formula  method  remark  static dielectric constant
amorphous Ge37As11Si52  ML-r2SCAN meta-GGA  a learned potential made the glass  17
melt-quenched amorphous Ba$_{0.58}$Ti$_{0.42}$O$_{1.42}$  ML-r2SCAN meta-GGA  a learned potential made the glass  15
melt-quenched amorphous Ga$_{27}$Te$_{73}$  ML-r2SCAN meta-GGA  a learned potential made the glass  23
amorphous Ge23As5S53Se19  ML-r2SCAN meta-GGA  a learned potential made the glass  6.2
melt-quenched amorphous Nb$_{0.37}$Sr$_{0.33}$B$_{0.26}$Sc$_{0.04}$O$_{1.705}$  ML-r2SCAN meta-GGA  a learned potential made the glass  13
melt-quenched amorphous Ga$_{43}$S$_{11}$Se$_{46}$  ML-r2SCAN meta-GGA  a learned potential made the glass  12
amorphous Ga56Sn22In22 oxide  ML-r2SCAN meta-GGA  a learned potential made the glass  13
melt-quenched amorphous Si$_{0.69}$Mg$_{0.12}$Al$_{0.12}$B$_{0.07}$O$_{1.785}$  ML-r2SCAN meta-GGA  a learned potential made the glass  4.7
melt-quenched amorphous Si$_{0.71}$P$_{0.17}$Sr$_{0.12}$O$_{1.965}$  ML-r2SCAN meta-GGA  a learned potential made the glass  5.0
melt-quenched amorphous Ta$_{0.57}$Al$_{0.36}$Ti$_{0.07}$O$_{2.105}$  ML-r2SCAN meta-GGA  a learned potential made the glass  14
melt-quenched amorphous Si$_{0.63}$Mg$_{0.37}$O$_{x}$N$_{y}$ (N/(N+O) = 0.62)  ML-r2SCAN meta-GGA  a learned potential made the glass  9
melt-quenched amorphous Si$_{0.6}$Ca$_{0.32}$Zr$_{0.08}$O$_{1.68}$  ML-r2SCAN meta-GGA  a learned potential made the glass  8
melt-quenched amorphous Ge$_{6}$Te$_{94}$  ML-r2SCAN meta-GGA  a learned potential made the glass  37
amorphous Hf50Al40Sr10 oxynitride with 46% N  ML-r2SCAN meta-GGA  a learned potential made the glass  17
melt-quenched amorphous Al$_{41}$H$_{28}$N$_{31}$ (density 2.031 g/cm³)  ML-r2SCAN meta-GGA  a learned potential made the glass  6.9
melt-quenched amorphous Nb$_{0.64}$In$_{0.2}$W$_{0.16}$O$_{2.38}$  ML-r2SCAN meta-GGA  a learned potential made the glass  18
amorphous Si57B27Ge16 oxide  ML-r2SCAN meta-GGA  a learned potential made the glass  3.9
melt-quenched amorphous Ge$_{0.64}$La$_{0.13}$Ti$_{0.12}$Pb$_{0.11}$O$_{1.825}$  ML-r2SCAN meta-GGA  a learned potential made the glass  12
melt-quenched amorphous Ge$_{12}$P$_{8}$S$_{33}$Te$_{47}$  ML-r2SCAN meta-GGA  a learned potential made the glass  17
melt-quenched amorphous Al$_{0.29}$Nb$_{0.25}$Ti$_{0.23}$Hf$_{0.23}$O$_{1.98}$  ML-r2SCAN meta-GGA  a learned potential made the glass  18
melt-quenched amorphous In$_{8}$Se$_{50}$Sn$_{7}$Te$_{35}$  ML-r2SCAN meta-GGA  a learned potential made the glass  23
melt-quenched amorphous Hf$_{0.47}$Si$_{0.32}$Zr$_{0.21}$O$_{x}$N$_{y}$ (N/(N+O) = 0.33)  ML-r2SCAN meta-GGA  a learned potential made the glass  17
melt-quenched amorphous B$_{0.67}$Al$_{0.33}$O$_{1.5}$  ML-r2SCAN meta-GGA  a learned potential made the glass  4.7
melt-quenched amorphous Ge$_{56}$Se$_{18}$Te$_{26}$  ML-r2SCAN meta-GGA  a learned potential made the glass  27
melt-quenched amorphous La$_{0.55}$Ta$_{0.36}$Hf$_{0.09}$O$_{1.905}$  ML-r2SCAN meta-GGA  a learned potential made the glass  22
amorphous Zr54Sn33N13 oxide  ML-r2SCAN meta-GGA  a learned potential made the glass  19
amorphous Ga33F67  ML-r2SCAN meta-GGA  a learned potential made the glass  10
melt-quenched amorphous Ta$_{0.56}$Si$_{0.24}$La$_{0.2}$O$_{2.18}$  ML-r2SCAN meta-GGA  a learned potential made the glass  15
melt-quenched amorphous As$_{45}$Ge$_{12}$Te$_{43}$  ML-r2SCAN meta-GGA  a learned potential made the glass  20
melt-quenched amorphous Ta$_{0.62}$Te$_{0.19}$Bi$_{0.19}$O$_{2.215}$  ML-r2SCAN meta-GGA  a learned potential made the glass  22
melt-quenched amorphous B$_{0.5}$Si$_{0.42}$Mg$_{0.08}$O$_{1.67}$  ML-r2SCAN meta-GGA  a learned potential made the glass  4.0
amorphous Si66H34 at 1.881 g/cm³  ML-r2SCAN meta-GGA  a learned potential made the glass  10